Properties predicted by machine learning (not calculations):

| compound | symmetry | system | functional | remark | result |
|---|---|---|---|---|---|
| double perovskite strontium yttrium tantalate | - | La on the Sr site (La_Sr) | ML-r2SCAN with HSE06 band edges | further charges may be stable | transition level ε(+1/0) measured from the VBM 5.04 eV |
| Sr3CoCu2 | Cmcm | (010) surface plane | an ML model of the study of adsorption in HSE06+D4 (starting from r2SCAN+rVV10's structures) | - | H adsorption energy (HSE06+D4) -0.59 eV |
| MgGeO2 | P21/m | - | ML-r2SCAN | - | r2SCAN high-frequency relative permittivity 4.62 |
| Hf10Mg2Zn3O20 | R3 | - | ML-PBEsol | - | estimated E_gap 0.15 eV |
| Hg0.5Cd0.5Se0.6875Te0.3125/indium phosphide heterostructure on Al0.6875Ga0.3125Sb(001) | - | - | ML-HSE06 + SOC | this method failed a lab check | band offset CBM(InP) − CBM(Hg0.5Cd0.5Se0.6875Te0.3125) 0.51 eV |
| Zr2Te3Se | P-3m1 | - | ML-HSE06 | - | estimated E_gap 0.00 eV |
| Sc4IrPd2Zn | R-3m | - | ML-r2SCAN | - | shear modulus μ 46.0 GPa |
| SrZr4(AsO4)6 | R-3 | F on O's site, in the growth that favours it most | ML-r2SCAN with HSE06 band edges | further charges may be stable | defect formation energy at mid-gap 1.05 eV |
| B2Te5O13 | P-1 | - | ML-r2SCAN+rVV10 | - | hole effective mass mh* 2.80 m_e |
| gallium(010)/α-In2Se3 monolayer (tetrahedral indium down) | - | - | ML-r2SCAN+rVV10 with HSE06 band edges | this method failed a lab check | electron barrier height 0.32 eV |
| magnesium thioaluminate (MgAl2S4) | R-3m | Ho on the Mg site (Ho_Mg), in the growth environment that most promotes this defect | ML-r2SCAN+rVV10 with HSE06 band edges | further charges may be stable | defect formation energy at mid-gap -0.11 eV |
| γ-nickel | - | dilute solid solution of zinc | ML-r2SCAN | - | dissolution energy from the elemental solute -0.38 eV |
| arsenic(0001)/indium monoselenide monolayer | - | - | ML-r2SCAN+rVV10 | - | unrelaxed work of separation W_sep 0.23 J m-2 |
| LaBe2TaN4 | Pmn21 | Li on the Be site (Li_Be) | ML-r2SCAN with HSE06 band edges | further charges may be stable | transition level ε(0/-1) measured from the VBM 0.42 eV |
| YNbGe | I4/mmm | Nb_Ge–Ge_Nb double antisite, charge: 0 | ML-r2SCAN | - | formation energy of a pair of neighbouring anti-site defects 2.61 eV |
| Mg3NF3(100)/titanium dioxide (100) (P42/mnm), coincidence cell 3 | - | - | ML-r2SCAN+rVV10 with HSE06 band edges | - | band offset VBM(Mg3NF3) − VBM(TiO2) 0.69 eV |
| CuPd9 | P4/mmm | - | ML-r2SCAN | - | r2SCAN plasma frequency 6.03 eV |
| Li2Zr3TaNi2AgS10 | P1 | - | ML-r2SCAN and r2SCAN+rVV10 | - | static dielectric constant 23.6 |
| barium stannate/PbTi0.75Zr0.25O3 heterostructure on BiScO3(001) | - | - | an ML model of a dielectric-dependent hybrid + SOC | this method failed a lab check | band offset VBM(BaSnO3) − VBM(PbZr0.25Ti0.75O3) -1.53 eV |
| PuNpTl2Au2Se6 | P-1 | - | ML-r2SCAN+rVV10 | - | hole effective mass mh* 1.59 m_e |
| melt-quenched amorphous Se-Sr (18 at.% Sr, balance Se) | - | - | ML-r2SCAN+rVV10 | a learned potential made the glass | mass density ρm 4.48 g cm⁻³ |
| NaLi3V4O12 | C2 | - | ML-r2SCAN | - | CBM effective mass 9.6 m_e |
| Hf2PtSi2 | P4/mbm | (301) surface plane | ML-r2SCAN | - | vacuum work function 4.17 eV |
| K4SrZn3Bi2Sb2 | P21 | temperature: 300 | ML-r2SCAN+rVV10 | - | κL (avg., isotopically pure, 300 K, r2SCAN-BTE) 0.90 W/m-K |
| silver containing dissolved chlorine at 600 kelvin | - | - | ML-r2SCAN | - | free energy change per solute atom on segregation from the bulk to grain boundaries -0.49 eV |
| AgTiPS5 | P-1 | - | ML-r2SCAN+rVV10 | - | κL (avg., isotopically pure, 300 K, r2SCAN-BTE) 0.97 W/m-K |
| Cu3Sn(100) contact to Sr4As2O(001) | - | - | ML-r2SCAN+rVV10 with HSE06 band edges | this method failed a lab check | electron barrier height 0.69 eV |
| K5HfAg5Te3S4 | P-1 | Sb on the Te site (Sb_Te) | ML-r2SCAN+rVV10 with HSE06 band edges | further charges may be stable | transition level ε(0/-1) measured from the VBM 0.71 eV |
| Co2FeGa(110)/AlGaN2(100) [wurtzite (11-20)] interface | - | - | ML-r2SCAN+rVV10 | this method failed a lab check | interfacial work of separation 2.14 J m-2 |
| Ti3PtC | Imma | neutral C-site vacancy (V_C), C-rich growth conditions | ML-r2SCAN | - | formation energy E_f 2.59 eV |
| MgPd2 | Fd-3m | - | ML-r2SCAN, quasi-harmonic to first order | - | αV/3 at 300 K (r2SCAN) 13.5 ppm/K |
| copper cadmium germanium selenide (103)/magnesium iodide (0001) | - | - | ML-r2SCAN+rVV10 with HSE06 band edges | - | band offset VBM(Cu2CdGeSe4) − VBM(MgI2) 1.37 eV |